ML estimates for known or invented materials.

Compound, Space group, Theory, Bulk modulus [GPa]
orthorhombic NiNb3B7, Cmcm, ML-r²SCAN, 286
hexagonal Ga2InNb4As, P-6m2, ML-r²SCAN, 145